Machine-learning estimates, not calculations

crystal  theory  remark  work per unit area to separate the interface into two free surfaces [J m-2]
Pm-3m NdZn(100) on P42/n Ag4SiO4(101)  ML-r2SCAN+rVV10  this method failed a lab check: work of separation  3.4
I4/mmm Gd2BiO2(001) on Fd-3m NdPt2(111)  ML-r2SCAN+rVV10  -  2.9
P6/mmm TaB₂(10-12) deposited on Fd-3m TiW(100) [bcc (100)]  ML-r2SCAN+rVV10  -  5.2
I4₁md TaP(001) deposited on Cmcm ScSi(111)  ML-r2SCAN+rVV10  -  3.9
R-3m PtCoO₂(0001) deposited on P6₃/mmc TlInS₂(0001)  ML-r2SCAN+rVV10  this method failed a lab check: work of separation  1.5
Pbca ZnSb(100) deposited on P4/nmm BiOI(001)  ML-r2SCAN+rVV10  -  0.2
Pbcn W₂C(101) deposited on P-3m1 HfS₂(0001)  ML-r2SCAN+rVV10  this method failed a lab check: work of separation  1.7
Im-3m V(100) deposited on R-3m RbErS₂(10-14)  ML-r2SCAN+rVV10  this method failed a lab check: work of separation  1.3